Rough figures, taken from calculations and perturbed at random.

The table lists the approximate HSE06 + SOC hole barrier from the first layer into the second for the interface of Cd0.875Mg0.125S0.875Te0.125 with In0.1875Al0.8125P0.5Sb0.5 (substrate: InP(110)) as -0.9 eV.
In this work, the segregation energy (from the interior of In0.5Ga0.5P) for substitutional O on the P site at the In0.5Al0.5P/In0.5Ga0.5P(001) interface (1.55×10¹⁴ per cm²) at the approximate HSE06 level is about -0.92 eV.
The value we adopt for the approximate HSE06 binding energy (positive if they attract) (between neutral defects) of the nitrogen-beryllium pair (N_C–Be_C) in diamond (C) is 5.5 eV.
As for the titanium-nitrogen pair (Ti_Hf–N_O) in m-HfO2 (remark: the host may rearrange around N_O–Ti_Hf(+5)), the metastable transition level below conduction band (+5/+4) with approximate HSE06 comes out at about 5.10 eV.
For Ru in an hcp Co matrix (T = 450 K), approximate r2SCAN gives the segregation energy at the deepest site as 0.0 eV.
The entry for diffusion of nickel-site cobalt via nickel vacancies in fcc Ni records the approximate r2SCAN activation energy of diffusion as 2.8 eV.
